All results below come from a machine-learned surrogate that estimates what the named method would give; none is a calculation or measurement. Some random noise has been added.

For reference, the surrogate HSE06 binding energy (cost of moving the two defects far apart, all species neutral) for rutile SnO2 containing an interstitial Nb atom and an interstitial Nb atom as nearest neighbours is 0.1 eV.
According to surrogate HSE06, the neutral-pair binding energy for a single Nb interstitial and an interstitial Ag atom side by side in SnO (P4/nmm) equals 0.76 eV.
Entry for the nearest-neighbour configuration of Mg at a site normally held by Al and a single N atom replacing As in AlAs: surrogate HSE06 binding energy (energy released when two neutral defects form a neutral pair) = about 1.1 eV.
According to surrogate HSE06, the neutral-pair binding energy (positive when the pair is more stable than its separate neutral parts) for an adsorbed Cl atom in the first coordination shell of an adsorbed vanadium atom in monolayer MoSe2 equals 3.5 eV.
For a system consisting of the ZrVSi/SiGe(001) heterointerface hosting one N atom in place of a host Si atom (remark: an idealized interface), the surrogate r2SCAN segregation energy (energy change on moving the dopant from inside the semiconductor to its most stable interface site) is about -2.7 eV.
The best-site segregation energy (interface minus semiconductor interior) that surrogate r2SCAN assigns to the As_Si substitutional defect at the interface of WB (relaxed from COD 9008954) on Si(001) (remark: an idealized interface) is -0.8 eV.
Based on surrogate HSE06, the binding energy (neutral pair relative to its separate neutral parts, positive if bound) for a complex of Pt substituting for Sc and the V_O defect at nearest-neighbour separation in Sc2O3 (Ia-3) is estimated at 1.95 eV.
The table lists the surrogate r2SCAN+rVV10 relaxed work of separation for Rh(001) on polar orthorhombic hafnia-type HfO2(100) with an amount of Al equivalent to 0.92 ML trapped beneath the film (remark: this method failed a lab check: a work of adhesion's change between two substrates) as 2.62 J/m².
